Output of a DFT surrogate (not calculations):

We ran ML-RPBE on the (100) face of half-Heusler PdTiGe and found that its RPBE adsorption energy of S is -2.09 eV.
We ran ML-r2SCAN on the (11-21) surface of Ir3S (space group P6322) and found that its Ead of H using r²SCAN is -0.65 eV.
When the (001) face of Ni4CuFeMg4O10 (space group P-1) is calculated with an ML model of the study of adsorption in HSE06 (starting from r2SCAN's structures), the hydrogen adsorption energy calculated with the HSE06 hybrid functional is -0.31 eV.
When the (111) face of Cs2HgS2 (cesium mercury sulfide) (space group Cmmm) is calculated with an ML model of the study of adsorption in HSE06+D4 (starting from r2SCAN's structures), the ΔE_H* (HSE06+D4) is 0.70 eV.
We ran ML-RPBE on the (100) face of ordered Cd0.5Zn0.5Se (space group P-4m2) and found that its RPBE adsorption energy of O is 2.21 eV.
When the (010) face of Ho-Ni-Sn compound Ho2Ni2Sn (space group Cmmm) is calculated with ML-BEEF-vdW, on RPBE's structures, the ΔE_ads of O* (DFT, BEEF-vdW) is -2.05 eV.
We ran ML-RPBE on the (01-18) face of Ac4C3N (space group R-3m) and found that its RPBE adsorption energy of S is -2.71 eV.
When the (131) surface of Fe10Si (space group C2/m) is calculated with an ML model of the study of adsorption in HSE06+D4 (starting from r2SCAN's structures), the ΔE_H* (HSE06+D4) is -0.98 eV.